Surrogate-model predictions

4H-silicon carbide, Sb_Si-Mg_Si complex by ML-HSE06 hybrid DFT -> binding energy (isolated defects minus complex) for Mg_Si⁻ + Sb_Si⁺ -> (Mg_Si–Sb_Si)⁰ 0.48 eV
monoclinic zirconium oxide, Nb diffusing interstitially, q=0 by ML-HSE06 hybrid DFT -> migration barrier 2.7 eV
o-hafnium dioxide (Pca2₁), Liᵢ-La_Hf complex by ML-HSE06 hybrid DFT (remark: shallow levels aren't counted) -> charge-state transition level (+/0) referenced to the VBM 0.61 eV
sapphire (aluminium oxide), Niᵢ-Cuᵢ complex by ML-predicted HSE06 hybrid DFT -> binding energy (isolated defects minus complex) for Cuᵢ²⁺ + Niᵢ²⁺ -> (Cuᵢ–Niᵢ)⁴⁺ -1.19 eV
α-quartz SiO2 (P3221), Mg on Si's site next to interstitial Na by estimated HSE06 hybrid DFT (remark: shallow levels aren't counted) -> charge-state transition level (2+/+) referenced to the VBM 0.28 eV
β-gallia (C2/m), Nᵢ-Gaᵢ complex by ML-estimated HSE06 hybrid DFT -> binding energy (isolated defects minus complex) for neutral pair from neutral constituents 2.73 eV
wurtzite GaN (P63mc), Al on Ga's site next to Cl on N's site by estimated HSE06 hybrid DFT (remark: shallow levels aren't counted) -> charge-state transition level (2+/0) referenced to the VBM 2.97 eV